Rough figures, taken from calculations and perturbed at random

[approximate HSE06] β-Si3N4, complex of a vacancy left by a missing Si atom and a single O interstitial at nearest-neighbour separation (remark: v_Si–O_i(-1) can rearrange into a lower defect; v_Si–O_i can rearrange into a lower defect; v_Si can rearrange into a lower defect): charge-conserving binding energy for v_Si(-1) + O_i(0) → v_Si–O_i(-1) = 2.09 eV
[approximate HSE06] diamond cubic Si, Au on Si's site next to C on Si's site: (0/-1) level measured from the valence band maximum = 0.79 eV
[approximate HSE06] cubic GaAs, nearest-neighbour pair of S at a site normally held by As and an interstitial H atom: binding energy (positive if they attract) (between neutral defects) = 1.69 eV
[approximate HSE06] monoclinic ZrO2 (P21/c), complex of a chlorine atom occupying an oxygen site and magnesium on the zirconium site (remark: the host may rearrange around Cl_O–Mg_Zr(+1)): location of ε(+3/+1) above the valence band edge = 1.02 eV
[approximate HSE06] hexagonal La2O3, Sr_La-Sr_La complex (remark: the host may rearrange around Sr_La–Sr_La(+1); a lower state of Sr_La–Sr_La(+1) may be missing; the host may rearrange around Sr_La(+1)): Fermi-level-dependent binding energy at the host's own trapped hole's level = 1.15 eV
[approximate HSE06] 4H-SiC, complex of B on the C site and B in place of one C atom: binding energy of the pair in charge state 0 = 1.08 eV
[approximate HSE06] InGaZnO4 (P2/m), F on O's site next to N on O's site, an ordered alloy (remark: F_O–N_O(+4) may not be converged; the host may rearrange around N_O(+3); N_O(+3) may not be converged): energy released by the reaction F_O(+1) + N_O(+3) → F_O–N_O(+4) = -1.41 eV
[approximate HSE06] bulk hexagonal BN, As(i) carrying total charge +1, unpaired electrons: 2: energy barrier for diffusion (excluding formation) (within the (0 0 1) plane) = 0 eV
[approximate HSE06] monoclinic HfO2 (P21/c), substitutional fluorine on the oxygen sublattice paired with sulfur replacing an oxygen atom (remark: a level of F_O–S_O may be missing): transition level for +3/+1 relative to the VBM = 1.63 eV
[approximate r2SCAN] TiN, Zn on Ti moving with a neighbouring V_Ti, rock-salt: migration energy (in all three dimensions) = 3.7 eV
[approximate HSE06] Hf0.5Zr0.5O2 in hafnia's polar orthorhombic form, with Hf and Zr in alternate (001) planes, nearest-neighbour pair of W on the Hf sublattice and substitutional Si on the Hf site: +3/+2 ionization level above the VBM = 0.13 eV
[approximate HSE06] bixbyite In2O3 (Ia-3), substitutional C on the O sublattice (remark: the host may rearrange around C_O(+4)): transition level above valence band (+4/+2) = 2.95 eV
[approximate HSE06] wurtzite AlN, Mg_Al-Mg_Al complex: binding energy at E_F = the valence band's top = -0.32 eV
[approximate HSE06] bixbyite Y2O3, Na interstitial in the +1 charge state: hopping barrier for long-range diffusion (in all three dimensions) = 1.05 eV
[approximate HSE06] zinc-blende GaSb (F-43m), Sb monovacancy with an empty Ga lattice site as its nearest neighbour (remark: v_Sb(-1) can rearrange into a lower defect; v_Sb can rearrange into a lower defect): complex binding energy with E_F at the conduction band's bottom = 0.49 eV
[approximate HSE06] wurtzite GaN (P63mc), Si in place of one Ga atom paired with a N atom at an interstitial site: binding energy of the +2 complex = -0.4 eV
[approximate HSE06] alpha-quartz SiO2 (P3221), complex of the Sn-on-Si substitution and the O monovacancy at nearest-neighbour separation (remark: the host may rearrange around Sn_Si–v_O(-2)): -1/-2 level relative to the VBM = 7.38 eV